Estimated by a model fitted to DFT

* α-W(110) on top of MnIr(110): ML-predicted r²SCAN+rVV10 work of separation 5.2 J/m^2
* YSi(010) on top of Ru(101̄1): ML-predicted r²SCAN+rVV10 work of separation 3.14 J/m^2
* Tc(0001) on top of ZrNi₃(0001): ML-predicted r²SCAN+rVV10 work of separation 4.88 J/m^2
* MgB₂(101̄1) on top of ZrS₃(001): ML-predicted r²SCAN+rVV10 (remark: this method failed a lab check: work of separation) work of separation 1.02 J/m^2
* Sc₂C(0001) on top of NdCd(100): ML-predicted r²SCAN+rVV10 work of separation 2.17 J/m^2
* Bi₂O₂Te(103) on top of CaBr₂(010): ML-predicted r²SCAN+rVV10 work of separation 0.35 J/m^2
* ScAs(100) on top of HoS(100): ML-predicted r²SCAN+rVV10 work of separation 1.71 J/m^2
* Nb₂C(100) on top of NbSb₂(101̄): ML-predicted r²SCAN+rVV10 work of separation 2.29 J/m^2
* WS₂(0001) on top of BaAgSb(0001): ML-predicted r²SCAN+rVV10 work of separation 0.47 J/m^2
* P63/mmc Ti3AlC2(0001) on Imm2 Cu2GeTe3(101): ML-predicted r²SCAN+rVV10 work of separation 2.83 J/m^2
* Fd-3m Bi2Ru2O7(100) on Cmcm NiB(010): ML-predicted r²SCAN+rVV10 work of separation 1.27 J/m^2
* Fm-3m PbTe(110) on R-3m RbLaS2(10-14): ML-predicted r²SCAN+rVV10 work of separation 0.46 J/m^2
* Pnnm PtGe2(101) on P63mc CdS(10-10): ML-predicted r²SCAN+rVV10 (remark: this method failed a lab check: work of separation) work of separation 0.92 J/m^2
* Ru(0001)/S-terminated 211 MAX-type Ti₂SC(0001) interface: ML-predicted r²SCAN+rVV10 (remark: this method has passed no lab check, and failed one on pairs that react) work of separation 2.49 J/m^2
* Pm-3m ScF3(110) on P63/mmc InGaO3(11-20): ML-predicted r²SCAN+rVV10 work of separation 1.18 J/m^2
* HfB₂(101̄1) on top of Zr₅Si₃(101̄0): ML-predicted r²SCAN+rVV10 work of separation 4.05 J/m^2
* Fm-3m Co2MnSi(211) on Cmcm BaPd(111): ML-predicted r²SCAN+rVV10 work of separation 2.32 J/m^2
* KPrS₂(101̄4) on top of KSmS₂(101̄4): ML-predicted r²SCAN+rVV10 work of separation 1.01 J/m^2
* AuSn₄(110) on top of Cu(100): ML-predicted r²SCAN+rVV10 work of separation 2.18 J/m^2
* cubic GaN(110) on top of MoSe₂(0001): ML-predicted r²SCAN+rVV10 work of separation 0.38 J/m^2
* MoO₃(100) on top of KH(110): ML-predicted r²SCAN+rVV10 work of separation 0.82 J/m^2
* Y₃TaO₇(010) on top of HfO₂(010) (Pbca): ML-predicted r²SCAN+rVV10 work of separation 2.05 J/m^2
* Im-3m V(100) on I4/mcm Co2B(101): ML-predicted r²SCAN+rVV10 work of separation 4.87 J/m^2
* Fm-3m DyH2(111) on P4/nmm AcOBr(001): ML-predicted r²SCAN+rVV10 (remark: this method failed a lab check: work of separation) work of separation 0.36 J/m^2
* LaRu₂(111) on top of HfIr₃(111): ML-predicted r²SCAN+rVV10 work of separation 3.9 J/m^2
* Rh(111) on top of tetragonal ZrO₂(001): ML-predicted r²SCAN+rVV10 (remark: this method failed a lab check: work of separation) work of separation 1.42 J/m^2
* hexagonal C(0001) on top of CaAg(111): ML-predicted r²SCAN+rVV10 work of separation 0.52 J/m^2
* LaCd(110) on top of La₂Zr₂O₇(110): ML-predicted r²SCAN+rVV10 (remark: this method failed a lab check: work of separation) work of separation 1.23 J/m^2
* HfTe₂(0001) on top of Ca₃GeO(011): ML-predicted r²SCAN+rVV10 (remark: this method failed a lab check: work of separation) work of separation 0.8 J/m^2
* Ti₂N(110) on top of InP(110): ML-predicted r²SCAN+rVV10 (remark: this method failed a lab check: work of separation) work of separation 3.12 J/m^2
* I4/mcm BaTe2(112) on Fm-3m RbBr(110): ML-predicted r²SCAN+rVV10 work of separation 0.59 J/m^2
* Cmcm SrSn(001) on P63/mmc La(0001): ML-predicted r²SCAN+rVV10 work of separation 1.49 J/m^2